Estimated by a model fitted to DFT

crystal & space group & case & theory & result \\
\hline
monoclinic ZrO2 & P21/c & I-on-O substitution and the Sc-on-Zr substitution side by side & ML-estimated HSE06 & binding energy at E_F = mid-gap 0.75 eV \\
monoclinic HfO2 & P21/c & nearest-neighbor pair of a Ta_Hf substitution and Sc on the Hf site & ML-predicted HSE06 & equilibrium binding energy at the conduction band's bottom -0.15 eV \\
B4 ZnO & - & Sn_Zn-Li_i complex & ML-HSE06 & energy released by the reaction Sn_Zn(+2) + Li_i(+1) → Sn_Zn–Li_i(+3) -0.95 eV \\
theta-Al2O3 & - & extra Co atom between lattice sites and the Mn_i defect on neighbouring sites & ML-predicted HSE06 & energy lowering upon pairing, Co_i(+1) + Mn_i(0) → Co_i–Mn_i(+1) 0.48 eV \\
anatase TiO2 & - & Sc on Ti's site next to Zr on Ti's site & ML-estimated HSE06 & binding energy (positive if they attract) (Sc_Ti(-1) + Zr_Ti(0) → Sc_Ti–Zr_Ti(-1)) -0.06 eV \\
α-quartz SiO2 & - & Be_Si-Be_Si pair & ML-estimated HSE06 & complex binding energy with E_F at mid-gap -1.01 eV \\
wurtzite GaN & P63mc & first-neighbour pair formed by substitutional W on the Ga site and N at a site normally held by Ga & surrogate HSE06 & binding energy of the pair in charge state +3 0.65 eV \\
beta-Ga2O3 & - & Fe_Ga-Mn_i pair & estimated HSE06 & binding energy (positive if they attract) (Fe_Ga(0) + Mn_i(+2) → Fe_Ga–Mn_i(+2)) 0.2 eV \\
3C-SiC & - & Sb-on-C substitution and Ga on the Si sublattice on neighbouring sites & ML-predicted HSE06 & neutral complex dissociation energy 2.52 eV \\
β-Si3N4 & - & first-neighbour pair formed by Te occupying one N site and Ca occupying one Si site & ML-predicted HSE06 & complex binding energy with E_F at mid-gap 1.92 eV \\
germanium & - & Ge_i interstitial beside interstitial F & ML-predicted HSE06 & complex binding energy for total charge -1 0.52 eV \\
cubic BN & - & K on B's site next to Y on B's site & ML-predicted HSE06 & neutral binding energy 1.54 eV \\
silicon & - & complex of an Ag atom occupying a Si site and Mg at a Si site & ML-estimated HSE06 & binding energy of the neutral pair 2.11 eV \\
cuprite (Cu2O) & - & N_O-W_Cu pair & surrogate HSE06 & binding energy associated with N_O(-1) + W_Cu(+1) → N_O–W_Cu(0) 1.11 eV \\
cubic diamond (C) & - & Sn-on-C substitution immediately neighbouring Sc at a site normally held by C & surrogate HSE06 & pair binding energy at total charge +1 4.34 eV \\
zinc-blende GaP & F-43m & N interstitial beside Ag at a Ga site & ML-predicted HSE06 & binding energy (positive if they attract) (Ag_Ga(-1) + N_i(+1) → Ag_Ga–N_i(0)) 0.92 eV \\